Surrogate-model predictions

crystal	method	remark	ideal work of separation [J/m^2]
SiC(110) [F-43m] covered by YCrO3(100)	ML-estimated r2SCAN+rVV10	-	3.37
InSe(0001) [P63/mmc] covered by Ti3O(0001)	ML-estimated r2SCAN+rVV10	this method failed a lab check: work of separation	2.52
film of Cu(001) on N-terminated ε-TaN-structured TaN(11−21)	ML-estimated r2SCAN+rVV10	this method has passed no lab check, and failed one on pairs that react	2.46
Pm-3m TbZn(110) on Fddd TiSi2(111)	ML-estimated r2SCAN+rVV10	-	2.45
Pb(111) covered by Nb2C(100)	ML-estimated r2SCAN+rVV10	-	2.42
AgInSe2(101) covered by Ge2As2Te5(0001)	ML-estimated r2SCAN+rVV10	-	0.28
TaB2(10-12) covered by MnGa(001)	ML-estimated r2SCAN+rVV10	-	4.46
Mo(110) on TaN-ended TaN(0001) (ε-TaN structure)	ML-estimated r2SCAN+rVV10	this method has passed no lab check, and failed one on pairs that react	3.81
NbIr3(100) covered by Pd3Sn(110)	ML-estimated r2SCAN+rVV10	-	4.43
R-3m YOF(0001) on R-3c InF3(0001)	ML-estimated r2SCAN+rVV10	-	0.61
LiZnN(110) covered by InAs(110)	ML-estimated r2SCAN+rVV10	-	0.74
hexagonal CdSe(10-10) covered by Na(100)	ML-estimated r2SCAN+rVV10	this method failed a lab check: work of separation	0.93
Ir3Si(101) covered by TbHg(110)	ML-estimated r2SCAN+rVV10	-	3.71
Nb3B2(111) covered by Pd(111)	ML-estimated r2SCAN+rVV10	-	4.95
BaAgSb(0001) covered by YNi2(111)	ML-estimated r2SCAN+rVV10	this method failed a lab check: work of separation	1.62
La2Pd2O5(100) covered by PtSi(011)	ML-estimated r2SCAN+rVV10	this method failed a lab check: work of separation	2.04
trigonal GeO2(10-11) covered by V(110)	ML-estimated r2SCAN+rVV10	this method failed a lab check: work of separation	3.5
P63/mmc CuS(0001) on R-3m RbLuO2(0001)	ML-estimated r2SCAN+rVV10	this method failed a lab check: work of separation	0.75
PdCu3(111) covered by CoGa3(111)	ML-estimated r2SCAN+rVV10	-	2.7
Rh(111) covered by Na(100)	ML-estimated r2SCAN+rVV10	-	1.67
CuAu(101) on Ga2O3(010) (β-gallia structure)	ML-estimated r2SCAN+rVV10	this method failed a lab check: a work of adhesion's change between two substrates	1.44
LaMg(100) covered by CaAg(001)	ML-estimated r2SCAN+rVV10	-	1.32
Na2Se(110) covered by Sb2Se3(100)	ML-estimated r2SCAN+rVV10	-	0.3
I4/mcm Ta2Ni(101) on P-3m1 Ho2O2Se(01-11)	ML-estimated r2SCAN+rVV10	this method failed a lab check: work of separation	2.19